formula	symmetry	system	functional	remark	result
orthorhombic AgBSe₂	Pna2₁	-	ML-r2SCAN+rVV10	-	electron effective mass 0.23 electron masses
Ta(111)/HfSe₂ monolayer junction	-	-	ML-r2SCAN+rVV10 with HSE06 band edges	this method failed a lab check	electron barrier 0.3 eV
Ti2Co5GaB2	P4/mbm	-	ML-r2SCAN meta-GGA	-	formation energy -0.5 eV per atom
hexagonal In₃PO₄	P6₃	lithium interstitial	ML-r2SCAN with HSE06 band edges	further charges may be stable	transition level above valence band (+1/0) 1.0 eV
brownmillerite Sr₂ScFeO₅	-	strontium antisite on the scandium site	ML-HSE06 hybrid DFT	further charges may be stable	transition level above valence band (+1/0) 0.3 eV
glassy ZrHfLaOx (Zr:Hf:La = 51:37:12)	-	-	ML-r2SCAN+rVV10	a learned potential made the glass	formation energy -3.7 eV/atom
(303̄1) hexagonal LiAl₅ surface	P6/mmm	-	ML-r2SCAN meta-GGA	-	work function 4.0 eV
cubic Rb₃(HfO₄)Cl	P4̄3m	-	ML-r2SCAN meta-GGA	-	electron effective mass 0.6 electron masses
tetragonal Si₃Ga₂	P4/mbm	Ga/Si site exchange, charge: 0	ML-r2SCAN meta-GGA	-	energy to exchange two nearby atoms 0.2 eV
Mg14FeVO16	P4/mmm	-	ML-r2SCAN+U	without LO-TO splitting	highest zone-center phonon 635 cm⁻¹
ZrPd5In2	I4/mmm	-	ML-r2SCAN meta-GGA	-	predicted band gap 0.0 eV
CoAl(110) on SnO₂(101)	-	-	ML-r2SCAN+rVV10 with HSE06 band edges	-	electron barrier -0.2 eV
monoclinic InBa₂BiO₅	C2/c	-	ML-r2SCAN+U	-	predicted band gap 2.4 eV
melt-quenched amorphous Fe–Al–Si–P (61 at.% Fe, 5 at.% Al, 19 at.% Si and 15 at.% P)	-	-	ML-r2SCAN meta-GGA	a learned potential made the glass	formation energy -0.1 eV/atom
glassy SiNaAlOx (Si:Na:Al = 68:25:7)	-	-	ML-r2SCAN with HSE06's shift	a learned potential made the glass; this method failed a lab check	predicted Tauc gap 6.3 eV
silver	-	isolated Zr solute atom	ML-r2SCAN meta-GGA	-	heat of solution from its element 0.4 eV